Neural-network predictions for known or invented materials (not first-principles results)

ML-r2SCAN with HSE06 band edges run on Mg2Er on c-BN(110) (remark: this method failed a lab check; 4f levels left out) finished: n-type barrier height = 2.86 eV
ML-r2SCAN with HSE06 band edges run on Cd on c-BN(001) (remark: this method failed a lab check) finished: n-type barrier height = 3.15 eV
ML-r2SCAN with HSE06 band edges run on NbB2 on ZnO(000-1) (remark: this method failed a lab check) finished: n-type barrier height = 0.05 eV
ML-r2SCAN with HSE06 band edges run on ScZn on CdSe(0001) (remark: this method failed a lab check) finished: n-type barrier height = -0.52 eV
ML-r2SCAN with HSE06 band edges run on ZrNi on BP (001) (remark: this method failed a lab check) finished: n-type barrier height = 0.99 eV
ML-r2SCAN with HSE06 band edges run on C49-TiSi2 on SiGe (110) (remark: this method failed a lab check) finished: n-type barrier height = 0.64 eV
ML-r2SCAN with HSE06 band edges run on TiRe on diamond (110) (remark: this method failed a lab check) finished: n-type barrier height = 4.38 eV
ML-r2SCAN with HSE06 band edges run on ScGa2 on GaAs(001) (remark: this method failed a lab check) finished: n-type barrier height = 0.40 eV
ML-r2SCAN with HSE06 band edges run on PtGe2 on ZnO (000-1) (remark: this method failed a lab check) finished: n-type barrier height = 0.24 eV
ML-r2SCAN with HSE06 band edges run on Y2In on Si (111) (remark: this method failed a lab check) finished: n-type barrier height = 0.27 eV
ML-r2SCAN with HSE06 band edges run on Pd2Ge on β-Ga2O3(001) (remark: this method failed a lab check) finished: n-type barrier height = 1.16 eV
ML-r2SCAN with HSE06 band edges run on TiGa3 on SiGe (001) (remark: this method failed a lab check) finished: n-type barrier height = 0.57 eV
ML-r2SCAN with HSE06 band edges run on Co on InP (110) (remark: this method failed a lab check) finished: n-type barrier height = 0.29 eV
ML-r2SCAN with HSE06 band edges run on Sb on H-terminated diamond (001) (remark: this method failed a lab check) finished: n-type barrier height = 4.91 eV
ML-r2SCAN with HSE06 band edges run on GdB6 on AlN (000-1) (remark: this method failed a lab check; 4f levels left out) finished: n-type barrier height = 2.56 eV
ML-r2SCAN with HSE06 band edges run on Yb on c-BN (001) (remark: this method failed a lab check) finished: n-type barrier height = 3.42 eV
ML-r2SCAN with HSE06 band edges run on ScB12 on GaN (0001) (remark: this method failed a lab check) finished: n-type barrier height = 1.28 eV
ML-r2SCAN with HSE06 band edges run on Ni2In3 on Ge (001) (remark: this method failed a lab check) finished: n-type barrier height = 0.61 eV
ML-r2SCAN with HSE06 band edges run on Hf on AlGaN2 (10-10) (remark: this method failed a lab check) finished: n-type barrier height = 1.42 eV
ML-r2SCAN with HSE06 band edges run on YNi3 on Ga2AsP (001) (remark: this method failed a lab check) finished: n-type barrier height = 0.75 eV
ML-r2SCAN with HSE06 band edges run on Sc3CoC4 on 3C-SiC (001) (remark: this method failed a lab check) finished: n-type barrier height = 0.27 eV
ML-r2SCAN with HSE06 band edges run on VZn3 on AlGaAs2 (001) (remark: this method failed a lab check) finished: n-type barrier height = 0.99 eV
ML-r2SCAN with HSE06 band edges run on ZrTe3 on diamond (110) (remark: this method failed a lab check) finished: n-type barrier height = 3.77 eV
ML-r2SCAN with HSE06 band edges run on LuSi on ZnO (000-1) (remark: this method failed a lab check) finished: n-type barrier height = -0.10 eV
ML-r2SCAN with HSE06 band edges run on PdAs2 on InGaP2 (110) (remark: this method failed a lab check) finished: n-type barrier height = 1.01 eV
ML-r2SCAN with HSE06 band edges run on Y5Ge3 on CdSe (10-10) (remark: this method failed a lab check) finished: n-type barrier height = -0.39 eV
ML-r2SCAN with HSE06 band edges run on NbSn2 on InAlAs2 (110) (remark: this method failed a lab check) finished: n-type barrier height = 0.64 eV
ML-r2SCAN with HSE06 band edges run on RuO2 on GaN (10-10) (remark: this method failed a lab check) finished: n-type barrier height = 1.52 eV
ML-r2SCAN with HSE06 band edges run on PdSn4 on GaAs (001) (remark: this method failed a lab check) finished: n-type barrier height = 0.70 eV
ML-r2SCAN with HSE06 band edges run on Er on GaN(10-10) (remark: this method failed a lab check; 4f levels left out) finished: n-type barrier height = 0.67 eV
ML-r2SCAN with HSE06 band edges run on Ta5B6 on In2AsP (001) (remark: this method failed a lab check) finished: n-type barrier height = 0.05 eV
ML-r2SCAN with HSE06 band edges run on TaRu on diamond (111) (remark: this method failed a lab check) finished: n-type barrier height = 4.18 eV